Compound, Symmetry, Case, Functional, Total energy change on exchanging the positions of two nearby atoms [eV]
monoclinic Mg13Ir, C2/m, "interchange of one Mg atom and one Ir atom, charge: 0", ML-r²SCAN, 1.2